Estimates, from a fitted model

# ML-estimated volume per atom [Å³ per atom]; ML-estimated bulk modulus B [GPa]
Tb2SiTeO4 [Pbcm] | 15.3 116
C2H6Ni | 7.9 20.4
Mn3La2B4O12 | 11.3 123
CdH2N5O | 11.4 25.3
BeHf6As2N6F18 | 14.5 60
CdTe2I10 | 42 11.2
AlSi | 18.4 83
tungsten dichloride dioxide | 21 29.5